Estimated by a model fitted to DFT

{"formula": "tetragonal Ni3P(110) on a monoclinic Ni3Sn4(100) substrate", "xc": "ML-predicted r²SCAN+rVV10", "work of interfacial separation [J/m^2]": 2.82}
{"formula": "tetragonal NbGa3(112) on an orthorhombic BiGaO3(001) substrate", "xc": "ML-predicted r²SCAN+rVV10", "remark": "this method failed a lab check: work of separation", "work of interfacial separation [J/m^2]": 1.35}
{"formula": "cubic ErNiSb(110) on a tetragonal CuInTe2(110) substrate", "xc": "ML-predicted r²SCAN+rVV10", "work of interfacial separation [J/m^2]": 1.58}
{"formula": "cubic ScF3(110) on a rhombohedral Ba3As2O8(01-12) substrate", "xc": "ML-predicted r²SCAN+rVV10", "work of interfacial separation [J/m^2]": 1.18}
{"formula": "cubic LiF(100) on a tetragonal Bi2O2Se(103) substrate", "xc": "ML-predicted r²SCAN+rVV10", "work of interfacial separation [J/m^2]": 0.36}
{"formula": "P21/m NbSe3(001) on R3m MoS2(0001)", "xc": "ML-predicted r²SCAN+rVV10", "remark": "this method failed a lab check: work of separation", "work of interfacial separation [J/m^2]": 0.32}
{"formula": "orthorhombic Ta5B6(111) on a cubic ScAl3(100) substrate", "xc": "ML-predicted r²SCAN+rVV10", "work of interfacial separation [J/m^2]": 3.16}
{"formula": "Pt(001) on a Ta-terminated tungsten carbide-type TaN(10−11) substrate", "xc": "ML-predicted r²SCAN+rVV10", "remark": "this method has passed no lab check, and failed one on pairs that react", "work of separation (WoS) [J/m^2]": 5.76}
{"formula": "orthorhombic CoB(001) on a cubic LaPd3(111) substrate", "xc": "ML-predicted r²SCAN+rVV10", "work of interfacial separation [J/m^2]": 3.68}
{"formula": "P213 RhSi(100) on Fm-3m Ag(111)", "xc": "ML-predicted r²SCAN+rVV10", "work of interfacial separation [J/m^2]": 2.09}
{"formula": "cubic TmMg(100) on an orthorhombic SrH2(100) substrate", "xc": "ML-predicted r²SCAN+rVV10", "remark": "this method failed a lab check: work of separation", "work of interfacial separation [J/m^2]": 1.5}
{"formula": "cubic NdSb(100) on a cubic Ag(100) substrate", "xc": "ML-predicted r²SCAN+rVV10", "work of interfacial separation [J/m^2]": 1.32}
{"formula": "Im-3m K(100) on R-3m Bi(0001)", "xc": "ML-predicted r²SCAN+rVV10", "work of interfacial separation [J/m^2]": 0.58}
{"formula": "orthorhombic Ta5B6(010) on a monoclinic LaNbO4(110) substrate", "xc": "ML-predicted r²SCAN+rVV10", "remark": "this method failed a lab check: work of separation", "work of interfacial separation [J/m^2]": 1.25}
{"formula": "hexagonal PtSn(10-10) on a cubic SrPd2(100) substrate", "xc": "ML-predicted r²SCAN+rVV10", "work of interfacial separation [J/m^2]": 2.26}
{"formula": "cubic Ta(110) on a tetragonal HfSiO4(110) substrate", "xc": "ML-predicted r²SCAN+rVV10", "remark": "this method failed a lab check: work of separation", "work of interfacial separation [J/m^2]": 1.88}